# Surrogate-model predictions for real and hypothetical materials

formula & symmetry & system & method & surface energy [J/m²] \\
\hline
tetragonal AgHg2GaSe4 & I-42m, tetragonal & (110) face & ML-r²SCAN+rVV10 & 0.4 \\
Sr2CoF6 & P21/c & (010) surface & ML-r²SCAN+U & 0.5 \\